Estimated by a model fitted to DFT

| crystal | theory | remark | work of separation [J/m²] |
|---|---|---|---|
| TiSi2(010) (Fddd) deposited on Ni(100) | ML-predicted r²SCAN+rVV10 | - | 4.31 |
| Mn2Au(110) deposited on Ti5Si3(0001) | ML-predicted r²SCAN+rVV10 | - | 3.04 |
| Pt5Se4(001) deposited on RuGe(110) | ML-predicted r²SCAN+rVV10 | this method failed a lab check: work of separation | 1.62 |
| ZnAs(001) deposited on Pd3P2S8(0001) | ML-predicted r²SCAN+rVV10 | - | 0.33 |
| Cu2CdSnTe4(001) deposited on MgGeAs2(001) | ML-predicted r²SCAN+rVV10 | - | 0.94 |
| Ga2AsP(100) [zincblende (110)] deposited on Pb2OClF(010) | ML-predicted r²SCAN+rVV10 | - | 0.56 |
| YbIn(110) deposited on ZrMo2(111) | ML-predicted r²SCAN+rVV10 | - | 3.23 |
| TaSb2(20-1) deposited on Rb2TeCl6(100) | ML-predicted r²SCAN+rVV10 | this method failed a lab check: work of separation | 0.21 |
| P63/mmc Zr(0001) on Pmmn Cu3Sn(100) | ML-predicted r²SCAN+rVV10 | - | 3.26 |
| P-1 HfZrO4(101) [baddeleyite (-101)] on P21/c BaO2H2(001) | ML-predicted r²SCAN+rVV10 | - | 1.5 |
| TbMg(100) deposited on CaHCl(001) | ML-predicted r²SCAN+rVV10 | this method failed a lab check: work of separation | 0.72 |
| CoAl(100) deposited on IrP3(100) | ML-predicted r²SCAN+rVV10 | this method failed a lab check: work of separation | 4.89 |